Surrogate-model predictions

* P4/mbm Ta3B2(111) on P4/mmm TaRu(110): ML-estimated r²SCAN+rVV10 interface separation energy 5.11 J m-2
* TiRu(111) (Pm-3m) on top of ZnS(0001)A (P63mc): ML-estimated r²SCAN+rVV10 (remark: this method failed a lab check: work of separation) interface separation energy 2.24 J m-2
* TaN(10-10) (P-6m2) on top of AlSb(111)B (F-43m): ML-estimated r²SCAN+rVV10 (remark: this method failed a lab check: work of separation) interface separation energy 0.86 J m-2
* SmRh(110) (Pm-3m) on top of AlInAs2(100) (P-4m2) [zincblende (110)]: ML-estimated r²SCAN+rVV10 (remark: this method failed a lab check: work of separation) interface separation energy 1.97 J m-2
* Imma BaAg2(011) on P4/mbm Nb3B2(100): ML-estimated r²SCAN+rVV10 interface separation energy 2.03 J m-2
* R-3m Bi3Se4(0001) on F-43m GaN(110): ML-estimated r²SCAN+rVV10 (remark: this method failed a lab check: work of separation) interface separation energy 0.38 J m-2
* Ce(111) on TiO2(001) (brookite structure): ML-estimated r²SCAN+rVV10 (remark: this method failed a lab check: a work of adhesion's change between two substrates) work of interfacial separation per unit area 2.33 J m-2
* P4mm BaTiO3(210) on Cmc21 BaMgF4(010): ML-estimated r²SCAN+rVV10 interface separation energy 0.79 J m-2
* TiNiSn(110) (F-43m) on top of LaAlO3(110) (Pm-3m): ML-estimated r²SCAN+rVV10 interface separation energy 1.96 J m-2
* HoHg(111) (Pm-3m) on top of Sn2S3(001) (Pnma): ML-estimated r²SCAN+rVV10 (remark: this method failed a lab check: work of separation) interface separation energy 2.99 J m-2
* Fm-3m Ni(111) on F-43m GaN(111)A: ML-estimated r²SCAN+rVV10 (remark: this method failed a lab check: work of separation) interface separation energy 3.99 J m-2
* WB(001) (I41/amd) on top of NaCl(100) (Fm-3m): ML-estimated r²SCAN+rVV10 (remark: this method failed a lab check: work of separation) interface separation energy 0.37 J m-2
* Nb3B2(100) (P4/mbm) on top of NdSb(100) (Fm-3m): ML-estimated r²SCAN+rVV10 interface separation energy 2.3 J m-2
* WSi2(101) (I4/mmm) on top of PdCoO2(01-12) (R-3m): ML-estimated r²SCAN+rVV10 interface separation energy 2.41 J m-2
* MgAu(110) (Pm-3m) on top of Bi(0001) (R-3m): ML-estimated r²SCAN+rVV10 interface separation energy 0.78 J m-2
* Zr5Al3C(0001) (P63/mcm) on top of YNi2(111) (Fd-3m): ML-estimated r²SCAN+rVV10 interface separation energy 4.02 J m-2
* Pd5B2(100) (C2/c) on top of Sr3V2O8(01-12) (R-3m): ML-estimated r²SCAN+rVV10 (remark: this method failed a lab check: work of separation) interface separation energy 0.89 J m-2
* Cr2AlC(0001) (P63/mmc) on top of Ag(110) (Fm-3m): ML-estimated r²SCAN+rVV10 interface separation energy 2.69 J m-2
* interface between Na(110) and Nb2O5(100): ML-estimated r²SCAN+rVV10 (remark: this method failed a lab check: a work of adhesion's change between two substrates) work of interfacial separation per unit area 1.37 J m-2
* interface between Sr(001) and Li2CO3(001): ML-estimated r²SCAN+rVV10 (remark: this method failed a lab check: a work of adhesion's change between two substrates) work of interfacial separation per unit area 0.58 J m-2
* NbRh3(100) (Pm-3m) on top of LaCd(100) (Pm-3m): ML-estimated r²SCAN+rVV10 interface separation energy 4.11 J m-2
* Au(111) (Fm-3m) on top of Ba2ZnO3(010) (C2/c): ML-estimated r²SCAN+rVV10 (remark: this method failed a lab check: work of separation) interface separation energy 0.71 J m-2
* interface between Ir(001) and TaN-terminated Ta2N(10−11): ML-estimated r²SCAN+rVV10 (remark: this method has passed no lab check, and failed one on pairs that react) work of interfacial separation per unit area 4.33 J m-2
* I4/mmm KAgO(110) on Pnma GeS(001): ML-estimated r²SCAN+rVV10 interface separation energy 0.36 J m-2